Machine-learning estimates, not calculations

monoclinic HfO2, interstitial Cu next to interstitial N; ML-predicted HSE06 (remark: shallow levels aren't counted); energy of the +3/+2 transition above the valence band top 1.9 eV